Predictions of a model fitted to DFT for possibly hypothetical materials.

ML-r²SCAN+rVV10 with HSE06 band edges predicts that N on O's site in Te2O3F2 (P-1) (in the growth that favours it most) (remark: further charges may be stable) has a defect formation energy E^f for a mid-gap Fermi level of 2.71 eV.
ML-r²SCAN+rVV10 gives a Pb (111) coating on Pd-terminated delafossite-type PdCoO$_2$ (0001) (remark: this method failed a lab check) an ideal work of separation (W$_{sep}$) of 3.20 J/m².
ML-r²SCAN+rVV10 gives NbGe$_2$ (10-11) on top of PbSe (110) (remark: this method failed a lab check) a separation work of 1.05 J/m².
ML-r2SCAN predicts that Li$_{16}$O$_7$ (lithium oxide) (Fm-3m, #225) has a B$_0$ of 74 GPa.
an ML model of the study of adsorption in HSE06 (starting from r²SCAN's structures) gives the (310) surface plane of Li$_4$Mn$_2$TiSnO$_8$ (P222$_1$, #17) a hybrid-DFT (HSE06) adsorption energy for *H of -0.53 eV.
ML-r²SCAN+rVV10 gives a Zn (10-10) contact to monolayer SnS$_2$ a W$_{ad}$ (unrelaxed) of 0.54 J/m².
ML-r²SCAN+U gives Vac$_{O}^{×}$ in K2NiF4-type Sr$_2$FeO$_4$ (μ_O at the O-rich limit) a ΔE$_f$ of 1.45 eV.
ML-r2SCAN predicts that Y3In7Sn14Pd4Pt2 (R3m) has a ħω_p of 3.36 eV.
ML-r²SCAN+rVV10 with HSE06 band edges predicts that Ge$_{Sn}$ in SnSe$_2$ (tin selenide) (P-3m1, #164) (remark: further charges may be stable) has a (0/-1) defect level above the top of the valence band of 1.31 eV.
an ML model of a dielectric-dependent hybrid + spin-orbit coupling gives CaSn0.5Ti0.5O3/SrSnO3 on K0.5Ag0.5TaO3(001) (remark: this method failed a lab check) a valence-band edge of CaSn$_{0.5}$Ti$_{0.5}$O$_3$ above that of SrSnO$_3$ of 0.35 eV.
ML-r²SCAN+rVV10 gives melt-quenched amorphous Zr$_{25.2}$La$_{9.8}$O$_{65}$ (remark: a learned potential made the glass) an E of 118 GPa.
ML-r2SCAN gives the Sc/a-SiO$_2$ interface (remark: a learned potential made the glass) a W$_{sep}$ (unrelaxed) of 4.06 J/m².
ML-r²SCAN+rVV10 and PBEsol+U predicts that NiAs$_2$S$_4$ (P-3m1, #164) has an optical dielectric constant of 18.8.
ML-r2SCAN gives Co at infinite dilution in fcc In an impurity solution energy relative to its pure element of 1.42 eV.
ML-r2SCAN predicts that melt-quenched amorphous Si$_{21.1}$Zr$_{7.7}$Mg$_{4.2}$B$_{2.1}$O$_{64.9}$ (remark: a learned potential made the glass) has a zero-frequency dielectric constant of 7.06.
ML-r²SCAN with HSE06's shift predicts that amorphous indium-phosphorus (82 at.% In and 18 at.% P) (remark: a learned potential made the glass; this method failed a lab check) has an estimated E$_{Tauc}$ of 0.76 eV.